Estimates, from a fitted model

Columns: ML-estimated compression modulus [GPa]; ML-estimated thermal conductivity [W/(m K)]; ML-estimated melting point T_m [K]; ML-estimated mean atomic volume [Å³]
RbAs3 13.1 1.17 757 33
GeSe₀.₉₅O₀.₀₅ 35.0 1.39 835 23
cerium sulfide (Ce₃S) 45.7 4.55 1525 27
intermetallic NiBi₂ [Pa-3, #205] 66 19.0 844 23
Al0.76Ga0.04Co6.32W0.88 209 19.7 1536 11.6
potassium arsenide (KAs₂) 18.2 1.18 908 31
intermetallic Zn₂Pt 127 72 1234 16.0
vanadium nitride (VN₄) [C2/c, #15] 36.6 10.8 724 11.8
Fe₁.₅Mg₀.₅SiO₄ 139 2.82 1599 10.6
titanium lead oxide (Ti₂PbO₆) [Pnma, #62] 173 4.31 1652 11.6
ytterbium ruthenium antimonide (YbRu₄Sb₁₂) 100 1.96 1369 23
lanthanum germanide (LaGe₃) 67 18.0 1374 22
zinc iron selenide (Zn₀.₈₂Fe₀.₁₈Se) 59 3.68 1483 23
PZn₂ 69 4.08 1072 18.1
Si₂₂Co₃H₈ 85 18.5 977 13.9
yttrium nickel aluminum carbide (YNi₂Al₂C) 141 21.0 1705 14.0
HfAs₀.₀₅N₁.₁₅ 238 7.1 2930 11.8
gold carbide (AuC) 82 18.8 1119 15.7
La2Se3MoO12 57 1.45 1134 14.4
LaAs₂P₃ 49.9 2.87 1259 22
barium praseodymium nickel oxide (BaPr₂NiO₆) 120 1.86 1925 13.9
CuFe₂O₀.₇₅S₂.₂₅ 63 4.82 1211 17.3
Ba₄CoPO₈ 73 1.32 1642 16.7
intermetallic YMn₂AgSn₃ 65 8.3 1189 21